Calculated results with some random noise added

Within approximate HSE06, F on C's site next to a vacancy of Si in 4H-SiC in P63mc is found to have a (1+/0) defect level above the top of the valence band of 1.64 eV.